## BaCoF5 in No. 19
ML-r2SCAN+U results
remark: without LO-TO splitting
ω_max(Γ): 599 1/cm